| compound | symmetry | system | method | remark | result |
|---|---|---|---|---|---|
| Mg₂InPN₄ | Pmn2₁ | Hᵢ | ML-HSE06 hybrid DFT | further charges may be stable | (0/+) donor level above the valence band 3.01 eV |
| alpha-CuAlCl₄ | - | Hᵢ, at the chemical potential limit most favorable to the defect | ML-r²SCAN with HSE06 band edges | further charges may be stable | E_form (E_F at midgap) 1.96 eV |